1. Ba3Sr2Li6Ta6O23 (Cmcm): ML-DFT-r2SCAN predicted band gap 3.2 eV